The following values are all machine-learning estimates of the named functional's results, rather than calculations or measurements. Some random noise has been added.

Q: What is the ML-estimated DFT-r2SCAN segregation energy (negative when the best interface site is more stable than a site inside the semiconductor) for one S atom in an interstitial position at the buried interface of Ni2Ge-covered Ge(110) (remark: an idealized interface)? A: -1.83 eV.
Next is a pair made of substitutional C on the Si site and substitutional Y on the Si site in zinc-blende SiGe (F-43m, No. 216, ordered alloy), where ML-estimated DFT-HSE06 puts the binding energy (positive if they attract) (between neutral defects) at 0.3 eV.
For the bulk-to-interface transfer energy (dopant energy at the best interface site minus that in the semiconductor) of one Cu atom in an interstitial position at the TaGe2 (CrSi2 type)/Ge(111) interface (remark: an idealized interface), ML-estimated DFT-r2SCAN yields -1.7 eV.
Next is one Al atom in an interstitial position at the junction of VGe2 (CrSi2 type) and Si(111) (remark: an idealized interface), where ML-estimated DFT-r2SCAN puts the segregation energy (best interface site versus semiconductor bulk, negative values favour pile-up) at -2.67 eV.
In this work, the neutral-interstitial binding energy for an extra H atom between lattice sites bound to a complex of one vacancy and one Al on adjoining lattice sites in diamond-cubic Ge at the ML-estimated DFT-HSE06 level is 2.28 eV.
ML-estimated DFT-HSE06 predicts the pairing energy (neutral pair from neutral constituents, energy released on pairing) for P on Ge's site next to interstitial Ag in diamond-cubic Ge (Fd-3m) to be about 0.3 eV.
ML-estimated DFT-r2SCAN segregation energy per dopant atom for Ga occupying one Si site placed at the TiPdGe-on-SiGe(100) interface (remark: an idealized interface): about -0.76 eV.
Applied to a vacancy of Mg next to Co on Mg's site in MgO (Fm-3m), ML-estimated DFT-HSE06 gives the binding energy for neutral defects (> 0 is attractive) as 4.2 eV.
Checked the ML-estimated r²SCAN+rVV10 interfacial work of separation for Cr(110) in contact with VC(110) across an interface containing Mg impurities at 9.6e14 cm⁻² (remark: this method has passed no lab check, and failed one on pairs that react) and got about 2.38 J/m2.
The ML-estimated DFT-HSE06 data give the pair stabilization energy (energy saved by combining two neutral defects into a neutral complex) for the nearest-neighbour pair of Sb at a site normally held by S and one Pd atom in place of a host W atom in 1L-WS2 as about 1.4 eV.
[ML-estimated DFT-HSE06] The complex binding energy (energy cost of separating the pair) for neutral pair from neutral constituents for F on Ge's site next to vanadium on Si's site in zinc-blende SiGe (F-43m, an ordered alloy) is about 2.26 eV.
